ML-DFT (r2SCAN) gives Ta3Ag on amorphous Al2O3 with 4.5 O/nm² between them (remark: a learned potential made the glass) an unrelaxed Wad of 2.2 J m-2.
ML-DFT (r2SCAN) gives the HfO2/crystalline Al3Ta interface (remark: a learned potential made the glass) an unrelaxed Wad of 2.1 J m-2.
ML-DFT (r2SCAN) predicts that ScHf2Rh3(1 0 4) surface (No. 123) has an O adsorption energy (r2SCAN) of -2.6 eV.
ML-DFT (r2SCAN) predicts that a neutral oxygen vacancy defect in gallium orthophosphate (No. 33) (O-rich) has a defect formation enthalpy ΔHf of 4.2 eV.
ML-r²SCAN, quasi-harmonic to first order predicts that Lu2CI (P63/mmc) has a r²SCAN orientation-averaged coefficient of linear thermal expansion at 300 K of 12 ppm/K.
ML-DFT (r2SCAN) gives SrPt4Zn6(11-22) surface (No. 187) a work function of 3.9 eV.
ML-r²SCAN+rVV10 with HSE06 band edges predicts that monolayer TiS3 supported on Pt(111) (remark: this method failed a lab check) has an n-type Schottky barrier height of 0.2 eV.
ML-r²SCAN+rVV10 predicts that Cs2K2CdAs2 (R-3m) has a formation energy from the elements of -0.5 eV/atom.